Surrogate-model predictions

## film of FeRh(110) on HfH2(101)
surrogate r2SCAN+rVV10 results
work of separation: 3.05 J m⁻²

## Na(110) on VSi2(11−21) (C40 structure)
surrogate r2SCAN+rVV10 results
remark: this method has passed no lab check, and failed one on pairs that react
work of separation: 1.07 J m⁻²

## film of Fe2B(211) on Nb(110)
surrogate r2SCAN+rVV10 results
work of separation: 4.96 J m⁻²

## film of TaP(101) on Nd(0001)
surrogate r2SCAN+rVV10 results
work of separation: 3.33 J m⁻²

## film of Hf5Ge3(10-10) on NdGaO3(001)
surrogate r2SCAN+rVV10 results
remark: this method failed a lab check: work of separation
work of separation: 3.12 J m⁻²

## Pnma CoB(001) on R-3m HgIn(10-14)
surrogate r2SCAN+rVV10 results
work of separation: 2.32 J m⁻²

## film of Ta3N5(001) on P(010)
surrogate r2SCAN+rVV10 results
work of separation: 0.51 J m⁻²

## film of In(101) on NdMg2(111)
surrogate r2SCAN+rVV10 results
work of separation: 1.89 J m⁻²